monoclinic Co7Ni2Al (No. 10) was studied in ML-r²SCAN, where its ħω_p (max) equals 5.7 eV.
trigonal PdLaIrO6 (No. 163) was studied in ML-r²SCAN, where its ħω_p (max) equals 0.5 eV.
Within ML-r²SCAN, FeAl2Sn2 (Immm) is found to have a ħω_p (max) of 5.2 eV.
tetragonal TmRh4B4 (No. 137) was studied in ML-r²SCAN, where its ħω_p (max) equals 4.1 eV.